Values estimated by a neural network for real and hypothetical materials

SbPdBi (P4/nmm) | ML-r2SCAN+rVV10 | plasma energy: 5.18 eV